# A fitted model's guesses for real and hypothetical materials (not first-principles results)

## BaCo₂Ga₁₁Mg₁₀Sn₂ (space group P6/mmm, #191)
ML-r²SCAN results
K0: 60 GPa

## Hf2SN2 (space group I4/mmm), Se on N's site, in the growth that favours it most
ML-r2SCAN with HSE06 band edges results
remark: further charges may be stable
ΔHf (EF = E_VBM + Eg/2): 2.18 eV

## Si₂Ta₃Ti (space group Fmm2, #42), (012)-oriented surface
ML-GGA-PBEsol results
work function φ: 4.23 eV

## CH₄N₂S (space group Pmc2₁, #26)
ML-HSE results
predicted VBM–CBM gap: 4.56 eV

## a-HfO₂ covered by largely disordered Y₃Rh, interfacial oxygen 7 nm⁻²
ML-r²SCAN results
remark: a learned potential made the glass; this method failed a lab check
effective work function (EWF): 3.35 eV

## Mn₃S₄Sr (space group P3₁21, #152)
ML-HSE results
clamped-ion dielectric permittivity ε(∞): 5.16

## Y3AsTe2 (space group C2/m), (100) surface
ML-r²SCAN results
work function φ: 3.00 eV

## AlW (space group Fd3̄m, #227), Al–W exchange defect, charge: 0
ML-r²SCAN results
ΔE for site exchange of a nearby atom pair: 1.12 eV

## O₉Pd₃SnTl₂ (space group P2₁/c, #14)
ML-r²SCAN results
predicted VBM–CBM gap: 0.51 eV

## N₃TaTi₂ (space group Pc, #7)
ML-r²SCAN results
resistivity ρ at 300 K: 34.2 μΩ cm

## Ca₃Sc₃Si₂Y (space group R3m, #160), (112̄0)-oriented surface
ML-r²SCAN results
surface formation energy: 0.84 J m⁻²

## Ac₆Hf₁₀KPo₂₀Se₆ (space group C2/m, #12), (001)-oriented surface
ML-r²SCAN results
work function φ: 2.90 eV